Estimates for ideal, clean interfaces

Formula; Theory; Remark; Interfacial work of separation [J m-2]
PtTe(0001) [R-3m] covered by PdSi(111) [Pnma]; estimated r²SCAN+rVV10; -; 1.1
P4/mmm FeNi(101) on Fm-3m K2S(111); estimated r²SCAN+rVV10; this method failed a lab check: work of separation; 0.4
P6/mmm LaZn5(0001) on P4mm BaTiO3(100); estimated r²SCAN+rVV10; this method failed a lab check: work of separation; 1.7
I4/mmm Mn2Au(103) on Pm-3m ScRh3(110); estimated r²SCAN+rVV10; -; 3.7